All results below come from a machine-learned surrogate that estimates what the named method would give; none is a calculation or measurement. Some random noise has been added.

Result for silver at an interstitial site at the interface that Si(110) forms with Ca (fcc) (remark: an idealized interface), surrogate r2SCAN meta-GGA level, dopant segregation energy: -2.7 eV.
This section concerns oxygen at an interstitial site at the interface between Ru and Ge(110) (remark: an idealized interface), whose segregation energy (dopant energy at the best interface site minus that inside the semiconductor) in surrogate r2SCAN meta-GGA is -0.53 eV.
Property: bulk-to-interface segregation energy; system: an extra sodium atom between lattice sites located at the Si(110)/Mg boundary (remark: an idealized interface); surrogate r2SCAN meta-GGA value: about -1.44 eV.
According to surrogate r2SCAN meta-GGA, the segregation energy (dopant energy at the best interface site minus that inside the semiconductor) for the bismuth-on-Si substitution at the boundary between Si(111) and a film of Au (remark: an idealized interface) equals -1.8 eV.
If surrogate r2SCAN meta-GGA is used for the tungsten interstitial at the Ru (hcp)/Ge(001) interface (remark: an idealized interface), the resulting segregation energy is -3.8 eV.
In the surrogate r2SCAN meta-GGA description of one sulfur atom in place of a host Si atom where V3Ge meets SiGe(110) (remark: an idealized interface), the interfacial segregation energy (energy at the preferred interface site, taking the semiconductor interior as zero) is -2.55 eV.
For the ErSb/SiGe(110) interface with one copper atom in an interstitial position (remark: an idealized interface), the minimum segregation energy (interface minus semiconductor interior, at the most favourable site) at the surrogate r2SCAN meta-GGA level of theory is -1.9 eV.
